Estimates for ideal, clean interfaces

ML-predicted r2SCAN+rVV10 gives the Cu(100) [Fm-3m]/Ru(10-11) [P6_3/mmc] interface an interface separation energy of 4.22 J/m².